ML-r2SCAN+rVV10 with HSE06 band edges gives SiO2(01-11) [P3_221]/HfS3(001) [P2_1/m] a VBO (SiO2 − HfS3) of -2.5 eV.
ML-r2SCAN+rVV10 with HSE06 band edges predicts that Fm-3m SrF2(110) on P63/mmc MoSe2(0001), fit 2 has a VBO (SrF2 − MoSe2) of -3.5 eV.
ML-r2SCAN+rVV10 with HSE06 band edges predicts that Zn2V2O7(021) [C2/m]/Ga2Se3(010) [Cc] has a VBO (Zn2V2O7 − Ga2Se3) of -2.6 eV.
ML-r2SCAN+rVV10 with HSE06 band edges gives AlInP2(100) [P-4m2] [zincblende (110)]/YScO3(001) [Pnma], coincidence cell 2 a VBO (AlInP2 − YScO3) of 2.3 eV.
ML-r2SCAN+rVV10 with HSE06 band edges predicts that Pr2O2Te(101) [I4/mmm]/AlGa3N4(010) [Cm] [wurtzite (11-20)] (remark: 4f levels left out) has a VBO (Pr2O2Te − AlGa3N4) of 1.6 eV.
ML-r2SCAN+rVV10 with HSE06 band edges gives HfS3(001) [P2_1/m]/BaNb2O6(010) [C222_1] a VBO (HfS3 − BaNb2O6) of 0.9 eV.
ML-r2SCAN+rVV10 with HSE06 band edges gives P4/nmm SrHCl(001) on Pm-3m KMgF3(100) a VBO (SrHCl − KMgF3) of 2.3 eV.
ML-r2SCAN+rVV10 with HSE06 band edges predicts that PbF2(110) [Fm-3m]/BaMg2As2(10-11) [P-3m1] has a VBO (PbF2 − BaMg2As2) of -3.5 eV.
ML-r2SCAN+rVV10 with HSE06 band edges gives AgI(110) [F-43m]/As2Se3(010) [P2_1/c] a VBO (AgI − As2Se3) of 0.0 eV.
ML-r2SCAN+rVV10 with HSE06 band edges predicts that ZnCr2O4(100) [Fd-3m]/MgF2(110) [P4_2/mnm] has a VBO (ZnCr2O4 − MgF2) of 3.7 eV.
ML-r2SCAN+rVV10 with HSE06 band edges gives ZnGeN2(010) [Pna2_1]/ZnO(10-10) [P6_3mc] a VBO (ZnGeN2 − ZnO) of 0.5 eV.
ML-r2SCAN+rVV10 with HSE06 band edges gives AgTcO4(001) [I4_1/a]/Si3N4(10-10) [P31c] a VBO (AgTcO4 − Si3N4) of -1.1 eV.